Formula & Theory & Remark & Formation energy [eV/atom] \\
\hline
amorphous Hf$_{0.54}$B$_{0.46}$O$_{1.118}$N$_{0.435}$ & ML-r2SCAN+rVV10 & a learned potential made the glass & -2.7 \\
Fe$_{78}$B$_{11}$P$_{11}$ glass & ML-DFT-r2SCAN & a learned potential made the glass & 0.0 \\
amorphous Sb57P13As6Te24 & ML-r2SCAN+rVV10 & a learned potential made the glass & 0.1 \\
amorphous P$_{18}$Se$_{82}$ & ML-r2SCAN+rVV10 & a learned potential made the glass & 0.1 \\
amorphous 56.2Al$_{2}$O$_{3}$–23.4BaO–20.3SiO$_{2}$ (mol%) & ML-r2SCAN+rVV10 & a learned potential made the glass & -3.2 \\
Fe$_{80}$Ca$_{12}$Mo$_{8}$ glass & ML-DFT-r2SCAN & a learned potential made the glass & 0.2 \\
amorphous 70.8Nb$_{2}$O$_{5}$–17.9La$_{2}$O$_{3}$–11.3TiO$_{2}$ (mol%) & ML-r2SCAN+rVV10 & a learned potential made the glass & -3.1 \\
amorphous Si73Na18Hf9 oxide & ML-r2SCAN+rVV10 & a learned potential made the glass & -3.0 \\
amorphous 41.8Ga$_{2}$O$_{3}$–55.3SnO$_{2}$–2.8WO$_{3}$ (mol%) & ML-r2SCAN+rVV10 & a learned potential made the glass & -1.9 \\
amorphous Y69Si31 oxynitride with 41% N & ML-r2SCAN+rVV10 & a learned potential made the glass & -2.8 \\
amorphous Zr$_{0.7}$Sr$_{0.15}$La$_{0.15}$O$_{0.963}$N$_{0.542}$ & ML-r2SCAN+rVV10 & a learned potential made the glass & -2.9 \\
amorphous 77Ga$_{2}$O$_{3}$–23P$_{2}$O$_{5}$ (mol%) & ML-r2SCAN+rVV10 & a learned potential made the glass & -2.1 \\